Surrogate-model predictions

| crystal | theory | remark | work of separation W_sep [J/m^2] |
|---|---|---|---|
| film of cubic Mo3Si (100) on cubic ThO2 (111) | estimated r²SCAN+rVV10 | this method failed a lab check: work of separation | 1.2 |
| Ga(010) on Ta2C(01−12) (anti-CdI2 structure) | estimated r²SCAN+rVV10 | this method has passed no lab check, and failed one on pairs that react | 3.5 |
| Au(001) on GaN(11−20) (wurtzite structure) | estimated r²SCAN+rVV10 | this method failed its lab check | 1.5 |
| Pm-3m Fe4N(111) on P-3m1 PtTe2(0001) | estimated r²SCAN+rVV10 | - | 1.9 |
| film of cubic Pd (110) on hexagonal SrPd5 (0001) | estimated r²SCAN+rVV10 | - | 3 |
| film of cubic ScRh3 (111) on orthorhombic BiGaO3 (010) | estimated r²SCAN+rVV10 | this method failed a lab check: work of separation | 1.6 |
| film of cubic LaBi (100) on orthorhombic MoGe2 (100) | estimated r²SCAN+rVV10 | - | 1.5 |
| film of tetragonal IrO2 (100) on cubic K2Pt (110) | estimated r²SCAN+rVV10 | this method failed a lab check: work of separation | 1.5 |